Estimates, from a fitted model

# ML-estimated volume per atom [Å³]; ML-estimated formation enthalpy per atom [eV per atom]; ML-estimated bulk modulus [GPa]
K3Cd2Ga3Te8 is 32.8 -0.72 19.6
Li2CuSi2O6 is 10.95 -2.57 81
In2WP6 is 18.26 -0.26 95
LiCuAu is 14.20 -0.27 91
Ba6NaNdGe4 is 34.8 -0.63 29.6
Ca2NaO6Si is 12.99 -2.76 80
SbH6AuC4Sc2F6 is 13.72 -1.34 18.8
SrCo2Sb2 is 21.1 -0.46 53